monolayer WS2 on Sb(0001)
functional: ML-r²SCAN+rVV10 with HSE06 band edges
remark: this method failed a lab check
electron barrier: 0.40 eV

TiC (100) contact to ML WSSe (S side down)
functional: ML-r²SCAN+rVV10 with HSE06 band edges
remark: this method failed a lab check
electron barrier: 0.58 eV

monolayer MoS2 on In(101)
functional: ML-r²SCAN+rVV10 with HSE06 band edges
remark: this method failed a lab check
electron barrier: 0.24 eV

NiTe$_{2}$ contact to ML GaS
functional: ML-r²SCAN+rVV10 with HSE06 band edges
remark: this method failed a lab check
electron barrier: 0.98 eV

Ni (111) contact to ML GeS
functional: ML-r²SCAN+rVV10 with HSE06 band edges
remark: this method failed a lab check
electron barrier: 0.93 eV

monolayer PtTe2 on IrO2(110)
functional: ML-r²SCAN+rVV10 with HSE06 band edges
remark: this method failed a lab check
electron barrier: 0.81 eV

monolayer WS2 on Zr(10-10)
functional: ML-r²SCAN+rVV10 with HSE06 band edges
remark: this method failed a lab check
electron barrier: 0.75 eV

TiSe$_{2}$ contact to ML MoSSe (S side down)
functional: ML-r²SCAN+rVV10 with HSE06 band edges
remark: this method failed a lab check
electron barrier: 1.03 eV

monolayer Sb2Te3 on Sb(0001)
functional: ML-r²SCAN+rVV10 with HSE06 band edges
remark: this method failed a lab check
electron barrier: -0.22 eV

VN (100) contact to ML HfS$_{2}$
functional: ML-r²SCAN+rVV10 with HSE06 band edges
remark: this method failed a lab check
electron barrier: 0.26 eV

NbN (100) contact to ML HfS$_{2}$
functional: ML-r²SCAN+rVV10 with HSE06 band edges
remark: this method failed a lab check
electron barrier: 0.25 eV

Pd (110) contact to ML α-In$_{2}$Se$_{3}$ (octahedral In down)
functional: ML-r²SCAN+rVV10 with HSE06 band edges
remark: this method failed a lab check
electron barrier: -0.22 eV

PtTe contact to ML ZrS$_{2}$
functional: ML-r²SCAN+rVV10 with HSE06 band edges
remark: this method failed a lab check
electron barrier: 0.29 eV

Co (0001) contact to ML SnS$_{2}$
functional: ML-r²SCAN+rVV10 with HSE06 band edges
remark: this method failed a lab check
electron barrier: 0.40 eV

NiSi$_{2}$ (111) contact to ML MoS$_{2}$
functional: ML-r²SCAN+rVV10 with HSE06 band edges
remark: this method failed a lab check
electron barrier: 0.50 eV

Ti$_{2}$CCl$_{2}$ contact to ML WS$_{2}$
functional: ML-r²SCAN+rVV10 with HSE06 band edges
remark: this method failed a lab check
electron barrier: 0.94 eV